# Output of a DFT surrogate for possibly hypothetical materials (not calculations)

With ML-DFT (r2SCAN), we obtain for Cr3Ga on AlP(110) an interface energy of 1.6 J/m².
Calculations on TaC/ZnO (10-10) with ML-DFT (r2SCAN) yield an interface energy of -0.1 J/m².
With ML-DFT (r2SCAN), we obtain for Ti on BeTe(001) an interface energy of 0.1 J/m².
With ML-DFT (r2SCAN), we obtain for Zr₂Ga/c-BN (001) an interface energy of 2.7 J/m².
Calculations on TiNi₂Ga/CdZnTe₂ (110) with ML-DFT (r2SCAN) yield an interface energy of 0.8 J/m².
With ML-DFT (r2SCAN), we obtain for MoPt2Si3 on β-Ga2O3(100) an interface energy of -0.1 J/m².
With ML-DFT (r2SCAN), we obtain for PdGe on O-terminated diamond(001) an interface energy of -1.0 J/m².
Calculations on NbAl₃/diamond (001) with ML-DFT (r2SCAN) yield an interface energy of 4.1 J/m².